Properties predicted by machine learning for known or invented materials (not calculations).

When Fe2P-structured Pd2Si (11−21) with a Ga (010) overlayer is calculated with ML-r²SCAN+rVV10 (remark: this method failed a lab check), the work of separation is 2.4 J/m². We ran ML-r²SCAN+rVV10 on ζ-Fe2N-structured Mo2C (111) with a Rh (111) overlayer (remark: this method failed a lab check) and found that its work of separation is 4.3 J/m². When Zn(0001) on AlF3(11−20) (rhombohedral trifluoride structure) is calculated with ML-r²SCAN+rVV10 (remark: this method failed a lab check), the work of separation is 0.2 J/m². When Zr-terminated 211 MAX-structured Zr2SnC (0001) with a Cr (110) overlayer is calculated with ML-r²SCAN+rVV10 (remark: this method failed a lab check), the work of separation is 4.1 J/m². When Ni(111) on CaZrO3(001) (orthorhombic perovskite structure) is calculated with ML-r²SCAN+rVV10 (remark: this method failed a lab check), the work of separation is 1.5 J/m². When lithium niobate-structured LiNbO3 (11−20) with a K (110) overlayer is calculated with ML-r²SCAN+rVV10 (remark: this method failed a lab check), the work of separation is 0.7 J/m². When Pd(111) on TiSi2(111) (C49 structure) is calculated with ML-r²SCAN+rVV10 (remark: this method failed a lab check), the work of separation is 4.1 J/m². When Ta(110) on LaInO3(001) (orthorhombic perovskite structure) is calculated with ML-r²SCAN+rVV10 (remark: this method failed a lab check), the work of separation is 3.3 J/m². We ran ML-r²SCAN+rVV10 on spinel-structured MgGa2O4 (001) with an Au (001) overlayer (remark: this method failed a lab check) and found that its work of separation is 0.8 J/m². When anti-anatase-structured Mo2N (001) with an Ir (001) overlayer is calculated with ML-r²SCAN+rVV10 (remark: this method failed a lab check), the work of separation is 4.7 J/m². When rock salt-structured ZrN (110) with an Ir (111) overlayer is calculated with ML-r²SCAN+rVV10 (remark: this method failed a lab check), the work of separation is 4.1 J/m². We ran ML-r²SCAN+rVV10 on Re(0001) on Ta2O5(111) (B-type pentoxide structure) (remark: this method failed a lab check) and found that its work of separation is 1.5 J/m².